Machine-learning estimates, not calculations

Formula	Space group	System	Functional	Result
beta-gallium sesquioxide	-	nearest-neighbor C_O–Na_Ga pair	surrogate HSE	E_bind (C_O[0] + Na_Ga[-2] -> (C_O-Na_Ga)[-2], energy released on pairing) -0.55 eV
Si2N2O	Cmc21	Te on N's site next to a vacancy of O	ML-HSE	E_bind (EF at the VBM, energy released on pairing) -0.67 eV